Values estimated by a neural network for real and hypothetical materials (not first-principles results)

[ML-r2SCAN meta-GGA] Ca₅MgO₆ (No. 12): θD = 694 K
[ML-r2SCAN meta-GGA] Y₄PtIn₃ (No. 123): θD = 227 K
[ML-r2SCAN+rVV10] La2Sn3Te2S4 (R-3m): θD = 216 K
[ML-r2SCAN+rVV10] GaNb₄Te₄Se₄ (No. 216): θD = 236 K
[ML-r2SCAN meta-GGA] ordered Cu₃Ga₀.₂₅Al₀.₇₅ (No. 123): θD = 370 K
[ML-r2SCAN+U] Nb₆V₆Sn₂GeO₂₄ (No. 121): θD = 507 K
[ML-r2SCAN meta-GGA] AlSn₂ (No. 12): θD = 176 K
[ML-r2SCAN meta-GGA] Sr2Ga10NiPd2Pt (Amm2): θD = 273 K
[ML-r2SCAN meta-GGA] CaNi₂P₂ (No. 139): θD = 542 K
[ML-r2SCAN meta-GGA] Lu8CoIn3 (P63mc): θD = 227 K
[ML-r2SCAN meta-GGA] InNaF4 (C2/c): θD = 360 K
[ML-r2SCAN meta-GGA] CaPaGa₆ (No. 123): θD = 290 K
[ML-r2SCAN meta-GGA] PbHfWO₆ (No. 163): θD = 318 K
[ML-r2SCAN meta-GGA] YHf5Al4 (P4/mmm): θD = 294 K
[ML-r2SCAN+U] Gd₄V₆Se₁₉ (No. 197): θD = 212 K
[ML-r2SCAN meta-GGA] Sr₁₂ZrTi₄Zn₄Ag₉ (No. 42): θD = 189 K